Estimates, from a fitted model

For each compound: ML-estimated band gap [eV]; ML-estimated static dielectric constant; ML-estimated Vickers hardness H_V [GPa]; ML-estimated heat of formation [eV/atom]
CeZn3As3, 0.33 24.0 3.79 -0.66
Rb4CuN2Cl12 (C2/m, no. 12), 2.06 5.7 0.82 -1.14
Ga0.4Al0.6Ag1.75Sb5.75Se11, 1.03 46.8 1.15 -0.31
ZrGa2O8 (P213, no. 198), 4.54 8.5 6.8 -1.91
Zn0.39Mg0.61Se, 3.53 7.9 1.52 -1.25
SrNiGe4O10, 3.81 10.1 6.9 -2.10
YAgSSe, 2.16 14.8 1.77 -1.49
K3Ga3Ge7S11.2O8.8, 3.74 7.6 3.87 -1.32
NaCdCl3H4S1.95Se0.05, 4.20 7.0 0.69 -0.86
BaSmAgTe3, 1.40 15.3 1.51 -1.42
Cu2GeTe2.6S0.4, 0.46 15.1 2.63 -0.17
NdLiO2, 5.08 22.2 5.6 -3.11
Sb3N5 (Imm2, no. 44), 1.70 20.7 5.6 0.45
KLa0.9Y0.1TiO4, 4.03 39.2 5.1 -3.29
K2Cr0.08V0.92CuS4, 1.70 8.4 1.57 -1.08
Zn0.488Mg0.122Al2.26O4, 7.13 8.3 15.0 -3.27